The numbers that follow are not calculations or measurements: all are machine-learned estimates of what the specified method would give. Some random noise has been added.

ML-predicted HSE06 puts the binding energy (separated minus paired, all defects neutral) for the 1NN complex of strontium occupying one W site with an adsorbed tantalum atom in 1L-WS2 at about 2.0 eV.
For the binding energy of the complex (neutral defects, energy released on pairing) for a nearest-neighbor Si$_\text{O}$–N$_\text{i}$ pair in rutile GeO$_2$ (P4$_2$/mnm, No. 136), the ML-predicted HSE06 value is about 6.3 eV.
Modelling interstitial platinum neighboring a scandium atom occupying a zinc lattice site in zinc monoxide with ML-predicted HSE06, one finds that the E_bind (positive if bound) for neutral defects is about 1.3 eV.
Using ML-predicted HSE06, we find that the pairing energy (positive = bound) for neutral pair from neutral constituents for Sb on O's site next to interstitial Fe in theta-Al2O3 (C2/m) is about 3.5 eV.
ML-predicted HSE06 binding energy (positive if they attract) (between neutral defects) for Au on Hf's site next to interstitial Cu in monoclinic HfO2 (P21/c): 4.65 eV.
The ML-predicted HSE06 value of the binding energy (positive if they attract) (between neutral defects) for a complex of antimony replacing sulfur and cobalt replacing molybdenum in 2H-MoS2 is about 1.01 eV.
